A fitted model's guesses for possibly hypothetical materials (not simulated directly).

At the ML-DD-r²SCANH with spin-orbit coupling level, rhombohedral TaInZn$_2$O$_6$ (R3) shows an estimated energy gap of 5.36 eV.
According to ML-HSE06, hexagonal Bi$_3$SnLi$_3$SrSe$_9$ (P$\bar{6}$c2) has an estimated energy gap of 1.00 eV.
According to ML-HSE06, LaRhPdAs2 (P4/nmm) has an estimated energy gap of 0.00 eV.
According to ML-HSE06, V3MoTe8 (Cm) has an estimated energy gap of 0.00 eV.
At the ML-HSE06 level, tetragonal Be$_4$CsAs$_3$ (P4/mmm) shows an estimated energy gap of 1.13 eV.
According to ML-G0W0 with spin-orbit coupling, orthorhombic Ca$_2$GeTe$_4$ (Pnma) has an estimated energy gap of 1.93 eV.
According to ML-HSE06, monoclinic TaSrO$_2$N (C2/m) has an estimated energy gap of 2.93 eV.
According to ML-HSE06, orthorhombic GaLiK$_2$As$_2$ (Cmce) has an estimated energy gap of 1.69 eV.
According to ML-HSE06, Co3Bi4Te12Mo3Rh (Fmmm) has an estimated energy gap of 0.31 eV.
According to ML-HSE06, triclinic Ti$_3$MgSrO$_8$ (P1) has an estimated energy gap of 4.35 eV.
At the ML-HSE06 level, K4RbNa13Bi5Sb (No. 2) shows an estimated energy gap of 0.49 eV.
According to ML-HSE06, orthorhombic RuS$_2$ (Pnnm) has an estimated energy gap of 1.76 eV.
According to ML-HSE06, cubic CeBaP$_2$ (Fd$\bar{3}$m) has an estimated energy gap of 1.07 eV.
At the ML-HSE06 level, monoclinic Rh$_2$CuMn$_8$ (C2/m) shows an estimated energy gap of 0.00 eV.
At the ML-HSE06 level, monoclinic AgYO$_4$ (Cm) shows an estimated energy gap of 2.25 eV.
At the ML-HSE06 level, KPbYOF6 (C2/m) shows an estimated energy gap of 4.16 eV.
At the ML-HSE06 level, tetragonal Pd$_4$La$_3$Sb$_4$ (P4$_2$nm) shows an estimated energy gap of 0.00 eV.
At the ML-HSE06 level, CaMg2Ag2Sn2 (R-3m) shows an estimated energy gap of 0.00 eV.
At the ML-HSE06 level, triclinic AlInAg$_2$SeS$_3$ (P1) shows an estimated energy gap of 2.09 eV.
According to ML-HSE06, orthorhombic Te$_2$Se$_5$ (Pna2$_1$) has an estimated energy gap of 1.42 eV.
According to ML-HSE06, Cu2Pb2BrF7 (P-6m2) has an estimated energy gap of 2.89 eV.
At the ML-HSE06 level, BaMn2Mo4O11 (C2/c) shows an estimated energy gap of 1.49 eV.
According to ML-HSE06, NaNbO2F2 (P21) has an estimated energy gap of 4.64 eV.
At the ML-HSE06 level, tetragonal Ce$_5$NaS$_8$ (I$\bar{4}$) shows an estimated energy gap of 2.59 eV.
According to ML-HSE06, Ca2H2P2O6·H2O (P21/c) has an estimated energy gap of 7.51 eV.
At the ML-HSE06 level, monoclinic VRb$_2$SeS$_2$ (C2/m) shows an estimated energy gap of 2.13 eV.
At the ML-HSE06 level, CdAlSbS (Pca21) shows an estimated energy gap of 1.87 eV.
At the ML-HSE06 level, rhombohedral AlTlS$_2$ (R3m) shows an estimated energy gap of 1.63 eV.
According to ML-HSE06, rhombohedral NaRbKAs (R3m) has an estimated energy gap of 0.78 eV.
At the ML-HSE06 level, K3ZnIn5SnSb4P3 (No. 82) shows an estimated energy gap of 0.00 eV.
According to ML-G0W0 with spin-orbit coupling, CuAuS (Pbcm) has an estimated energy gap of 1.35 eV.
According to ML-HSE06, orthorhombic Zn$_3$Li$_4$F$_{10}$ (Pnma) has an estimated energy gap of 7.00 eV.